Estimated by a model fitted to DFT

{"compound": "SrGa2Te4(010) on a TlInS2(0001) substrate", "method": "ML-predicted r2SCAN+rVV10", "separation work [J/m²]": 0.71}
{"compound": "Ti2GaN(0001) on a tetragonal HfO2(001) substrate", "method": "ML-predicted r2SCAN+rVV10", "remark": "this method failed a lab check: work of separation", "separation work [J/m²]": 3.18}
{"compound": "Ti4O5(101) on a CaZnF4(112) substrate", "method": "ML-predicted r2SCAN+rVV10", "remark": "this method failed a lab check: work of separation", "separation work [J/m²]": 2.49}
{"compound": "Pb(100) on a ZrSiSe(001) substrate", "method": "ML-predicted r2SCAN+rVV10", "separation work [J/m²]": 0.56}
{"compound": "La-ended La2SiO5(010) with a Nb(110) overlayer", "method": "ML-predicted r2SCAN+rVV10", "remark": "this method failed a lab check: a work of adhesion's change between two substrates", "ideal work of separation (W_sep) [J/m²]": 1.5}
{"compound": "YZn(110) on a Nb3Te(110) substrate", "method": "ML-predicted r2SCAN+rVV10", "separation work [J/m²]": 3.26}
{"compound": "Sr2TiO4(001) on a BaTe3(001) substrate", "method": "ML-predicted r2SCAN+rVV10", "separation work [J/m²]": 0.35}
{"compound": "AuSn4(110) on a Ti2Se(110) substrate", "method": "ML-predicted r2SCAN+rVV10", "separation work [J/m²]": 2.37}
{"compound": "TaGe2(0001) on a V(100) substrate", "method": "ML-predicted r2SCAN+rVV10", "separation work [J/m²]": 4.04}
{"compound": "P63mc BeO(0001)B on Pm-3m SrMnO3(111)", "method": "ML-predicted r2SCAN+rVV10", "separation work [J/m²]": 2.01}
{"compound": "GdScO3(110) on an AlN(11-20) substrate", "method": "ML-predicted r2SCAN+rVV10", "separation work [J/m²]": 2.66}
{"compound": "P63/mmc AlTi4N3(0001) on Fd-3m Pd13Te3(111)", "method": "ML-predicted r2SCAN+rVV10", "separation work [J/m²]": 4.35}
{"compound": "Mo5Si3(110) on a CuAl2(110) substrate", "method": "ML-predicted r2SCAN+rVV10", "separation work [J/m²]": 3.31}
{"compound": "FeNi3(100) on a K2PdCl4(001) substrate", "method": "ML-predicted r2SCAN+rVV10", "remark": "this method failed a lab check: work of separation", "separation work [J/m²]": 0.29}
{"compound": "SrWO4(001) on a MoO3(100) substrate", "method": "ML-predicted r2SCAN+rVV10", "separation work [J/m²]": 0.46}
{"compound": "Nd2O2Se(0001) on an InN(0001)A substrate", "method": "ML-predicted r2SCAN+rVV10", "separation work [J/m²]": 1.83}
{"compound": "Fd-3m Si(110) on Ibam SiS2(100)", "method": "ML-predicted r2SCAN+rVV10", "separation work [J/m²]": 0.24}
{"compound": "CoGe2(110) on a ScGe(010) substrate", "method": "ML-predicted r2SCAN+rVV10", "separation work [J/m²]": 2.46}
{"compound": "Cr(111) on an InP(111)A substrate", "method": "ML-predicted r2SCAN+rVV10", "remark": "this method failed a lab check: work of separation", "separation work [J/m²]": 3.26}
{"compound": "RuAl(100) on a Fe3C(010) substrate", "method": "ML-predicted r2SCAN+rVV10", "separation work [J/m²]": 5.4}
{"compound": "NbRh3(110) on a SrHg(111) substrate", "method": "ML-predicted r2SCAN+rVV10", "separation work [J/m²]": 2.63}
{"compound": "P4/mmm FeNi(100) on P63/mmc Mg(0001)", "method": "ML-predicted r2SCAN+rVV10", "separation work [J/m²]": 2.81}
{"compound": "Nb3Se4(10-10) on a Co2FeAl(110) substrate", "method": "ML-predicted r2SCAN+rVV10", "separation work [J/m²]": 1.93}
{"compound": "Ti2O(01-11) on a TlBiTe2(01-12) substrate", "method": "ML-predicted r2SCAN+rVV10", "remark": "this method failed a lab check: work of separation", "separation work [J/m²]": 1.54}